Rough figures, taken from calculations and perturbed at random

crystal & space group & case & theory & remark & -1/-2 ionization level above the VBM [eV] \\
\hline
quartz (SiO2) & P3221 & V_O vacancy & approximate HSE06 & at or just beyond a band edge in HSE06 & 8.16 \\